All values below are estimates from a machine-learned model of what the named method would give, not calculations or measurements. Some random noise has been added.

The ML-predicted r2SCAN+rVV10 value of the relaxed work of separation (cost per unit area of detaching the film, with the impurity on the more favourable face) for the Au(001)/LiYF4(112) (scheelite structure) interface with 9.9 atoms/nm² of C (remark: this method failed a lab check: a work of adhesion's change between two substrates) is 0.4 J/m².
Next is In(101) bonded to B-ended aluminium diboride-type VB2(0001) with 10.1 atoms of O per square nanometre in between (remark: not checked against measurements), where ML-predicted r2SCAN puts the relaxed separation work at 0.82 J/m2.
For Sc(0001) bonded to VB(111) (CrB structure) with C impurities at 3.4e14 cm⁻² in between (remark: this method has passed no lab check, and failed one on pairs that react), the ML-predicted r2SCAN+rVV10 relaxed interfacial work of separation is 3.55 J/m².
For the film-substrate work of separation (including relaxation, with the impurity remaining on the surface where it is more stable) of the V(110)-on-ZrO2(110) (polar orthorhombic hafnia structure) interface carrying 8.1e14 Mg atoms per square centimetre (remark: not checked against measurements), ML-predicted r2SCAN yields 1.3 J/m2.
In the case of the Cu(111)-on-LiTaO3(10-10) (lithium niobate structure) interface carrying Cl impurities at 2.8e14 cm⁻² (remark: this method failed a lab check: a work of adhesion's change between two substrates), the relaxed work of separation from ML-predicted r2SCAN+rVV10 is about 0.6 J/m².
The ML-predicted r2SCAN+rVV10 functional places the work of separation (relaxed separated slabs minus the joined interface, per unit area, with the impurity on its preferred side) for Rh(111) on PtSi(011) (MnP structure) with B at a coverage of 0.12 ML where the two meet (remark: this method has passed no lab check, and failed one on pairs that react) at about 3.7 J/m².
The ML-predicted r2SCAN+rVV10 data give the impurity-modified work of separation for CuAu(101)/Ti-ended TiB2(0001) (aluminium diboride structure) with 5.3e14 atoms/cm² of Cr between film and substrate (remark: this method has passed no lab check, and failed one on pairs that react) as about 3.8 J/m².
